Approximate values: calculated results with some random noise added.

Within the approximate HSE06 (VASP, on a learned potential's structure, coarse mesh) approximation, the segregation energy per defect for a Σ5(210) grain boundary in rhodium with boron occupying interstice 1 and phosphorus replacing the host atom at the spacious site takes the value -1.44 eV.
In the approximate DFT (r2SCAN) description of a pair made of S at the P position and an interstitial H atom (S_{P}–Hᵢ) in zinc-blende indium(III) phosphide (F-43m), the metastable transition level above valence band (+1/0) is 0.3 eV.
Q: What is the approximate DFT (r2SCAN) segregation energy (from the interior of In0.5Ga0.5As) for N in place of As or P at the interface of In0.5Ga0.5As on InP(001) (0.72×10¹⁴ per cm²)? A: -0.1 eV.
System: Ar hopping between interstitial positions in Si₃N₄ (silicon nitride) (P6₃/m, β-phase, charge state 0); functional: approximate hybrid DFT (HSE06); migration barrier (along [0 0 1]): about 0.1 eV.
With exchange and correlation described by approximate dielectric-dependent hybrid + spin-orbit coupling, the hole barrier from the first layer into the second for the BiScO₃–BaZrO₃ heterointerface, coherently strained to (001)-oriented LaInO₃ is 0.55 eV.
Turning to WTeSe on BiTeI, the approximate r2SCAN+rVV10 with HSE06 band edges electron barrier from the lower sheet into the upper amounts to 0.9 eV.
The approximate hybrid DFT (HSE06) prediction for the transition level below conduction band (+1/-1) of a vacancy of O next to interstitial H in Si2N2O (Cmc21) (remark: the atom fills the vacancy) is about 3.34 eV.
Applied to Ga on Ge's site next to interstitial H in rutile GeO2 (P42/mnm), approximate hybrid DFT (HSE06) gives the binding energy (positive if they attract) (between neutral defects) as 4.34 eV.
Estimated electron barrier from the first layer into the second for the LaIn₀.₇₅Sc₀.₂₅O₃–KNbO₃ heterointerface, coherently strained to (001)-oriented KNbO₃ (remark: this method failed a lab check: barrier for electrons) (approximate dielectric-dependent hybrid + spin-orbit coupling): -2.8 eV.
